an ML model of a dielectric-dependent hybrid + SOC gives the SrSnO₃/PbSnS₃ heterojunction, coherently strained to (001)-oriented CaZrO₃ (remark: this method failed a lab check) a conduction band lineup (second layer measured from the first layer) of -0.63 eV.
an ML model of a dielectric-dependent hybrid + SOC predicts that the SrHfₓGe₁₋ₓO₃ (x = 0.25)/NaSbO₃ heterojunction, coherently strained to (001)-oriented AgNb₀.₇₅Sb₀.₂₅O₃ (remark: this method failed a lab check) has a conduction band lineup (second layer measured from the first layer) of -2.16 eV.
an ML model of a dielectric-dependent hybrid + SOC predicts that the BaTiO₃/BaHfₓSn₁₋ₓO₃ (x = 0.75) heterojunction, coherently strained to (001)-oriented SrHfO₃ (remark: this method failed a lab check) has a conduction band lineup (second layer measured from the first layer) of 2.47 eV.
an ML model of a dielectric-dependent hybrid + SOC gives the Sr₀.₅Pb₀.₅Sn₀.₇₅Ti₀.₂₅O₃/KTaO₃ heterojunction, coherently strained to (001)-oriented SrTiO₃ (remark: this method failed a lab check) a conduction band lineup (second layer measured from the first layer) of -1.05 eV.